- Mg₂Mn₃O₈ (R3m, no. 160): ML-r2SCAN+U ΔEf -2.21 eV atom⁻¹
- BaSrMo2O8 (C2/c): ML-r2SCAN+U ΔEf -2.67 eV atom⁻¹